Surrogate-model predictions for real and hypothetical materials (not simulated directly)

compound & method & remark & conduction band offset ΔE$_{c}$ (positive if lower in KTaO$_{3}$) [eV] \\
\hline
potassium tantalate–barium zirconate heterointerface, strained to CaZrO$_{3}$ (001) & an ML model of a dielectric-dependent hybrid + SOC & this method failed a lab check & 1.3 \\